(100) ordered Al0.5Ga0.5Ag surface (No. 131); ML-r2SCAN; WF 4.36 eV
CdZn2C3N6 (No. 22), Zn_{C} center, in the growth regime where the defect forms most readily; ML-r2SCAN with HSE06 band edges (remark: further charges may be stable); midgap formation energy 3.13 eV
erbium oxyorthosilicate (Er2SiO5) (No. 14); ML-r2SCAN; static relative permittivity 12.5
ZnAu5Cu4 (No. 123); ML-r2SCAN; bulk modulus 153 GPa
AlAs0.5625P0.4375/GaP on GaAs(001); ML-HSE06 with spin–orbit coupling (remark: this method failed a lab check); conduction band offset of the second layer with respect to the first layer 0.12 eV
amorphous Ge5Si6Te89; ML-r2SCAN+D3 (remark: a learned potential made the glass); per-atom formation energy 0.10 eV per atom
(0001) GeAs2Te4 surface (No. 166); ML-r2SCAN; VBM depth below vacuum 4.87 eV
(001) Zn2Ni13 surface (No. 2); ML-r2SCAN; WF 4.62 eV
W2O3Te (No. 187), V_{Te}^{×} center, μ_Te at the Te-rich limit; ML-r2SCAN+rVV10; formation energy E_f 0.68 eV
barium yttrium niobate (Ba2YNbO6) (No. 87); ML-r2SCAN; ε_∞ 4.46
amorphous Al0.6B0.4O1.5 on monolayer MoS2; ML-r2SCAN with hybrid band edges (remark: a learned potential made the glass; this method failed a lab check); conduction band offset of the insulator with respect to the semiconductor 2.68 eV
strontium tellurate (SrTeO4) (No. 14), Te_{Sr} center; ML-r2SCAN with HSE06 band edges (remark: further charges may be stable); (+/0) charge transition level above the VBM 2.34 eV
melt-quenched amorphous C-Sb (38 at.% Sb, balance C, 2.352 g/cm3); ML-r2SCAN+rVV10 (remark: a learned potential made the glass); elastic modulus (E) 103 GPa
Pnma SrRuO3(100) on R-3m SrCN2(01-12); ML-r2SCAN+rVV10 with HSE06 band edges (remark: this method failed a lab check); n-type Schottky barrier 2.38 eV
Pt3Sn/c-BN(110) Schottky contact; ML-r2SCAN with HSE06 band edges (remark: this method failed a lab check); n-type Schottky barrier 2.79 eV
In3Ni4Mn2 (No. 164); ML-r2SCAN; plasma frequency ω_p 5.60 eV
SnSrF4 (No. 123), F_{Sn} center, in the growth regime where the defect forms most readily; ML-r2SCAN with HSE06 band edges (remark: further charges may be stable); midgap formation energy 0.12 eV
Fe3Si (Fm-3m), Fe and Si on each other's sites, charge: 0; ML-r2SCAN; swap energy ΔE_swap for two nearby atoms 0.40 eV
Ga2Ca3P4 (No. 58); ML-HSEsol; static relative permittivity 15.8
InSc4Ge8 (No. 25); ML-r2SCAN; plasma frequency ω_p 3.98 eV
Fm-3m Ag(100) on Pm-3m KMgH3(110); ML-r2SCAN+rVV10 with HSE06 band edges (remark: this method failed a lab check); n-type Schottky barrier 0.79 eV
melt-quenched amorphous tantalum lead germanium titanium oxide (Ta0.73Pb0.1Ge0.09Ti0.08O2.265); ML-r2SCAN (remark: a learned potential made the glass); static relative permittivity 18.6
Ca2MgWO6 (P-1), (01-1) surface; ML-r2SCAN; specific surface energy 1.26 J/m^2
(10-12) Al7Y2KC7 surface (No. 194); ML-r2SCAN; VBM depth below vacuum 3.32 eV